Surrogate-model predictions

compound	symmetry	case	method	migration barrier [eV]
cubic ZnTe	F-43m	vacancy-assisted diffusion of substitutional magnesium on zinc sites, zinc-blende, 2- charge state	surrogate r2SCAN	1.28
tetragonal ZrSiO4	I4_1/amd	migration of the gallium interstitial, zircon-type, 1+ charge state	surrogate HSE06	0.22
cubic GaAs	F-43m	migration of the zirconium interstitial, zinc-blende, neutral charge state	estimated r2SCAN	1.72
cubic Si	Fd-3m	vacancy-assisted diffusion of substitutional gallium on silicon sites, diamond-cubic, 1+ charge state	surrogate r2SCAN	1.4
trigonal SiO2	P3_221	migration of the carbon interstitial, α-quartz, 2- charge state	surrogate r2SCAN	1.72
In2O3	Ia-3	N migration by the interstitial mechanism, bixbyite, charge -3	estimated HSE06	2.05
cubic Sc2O3	Ia-3	vacancy-assisted diffusion of substitutional tantalum on scandium sites, bixbyite, 2- charge state	ML-estimated r2SCAN	3.16
hexagonal SiC	P6_3mc	vacancy-assisted diffusion of substitutional nitrogen on silicon sites, 4H, 2+ charge state	ML-HSE06	7.27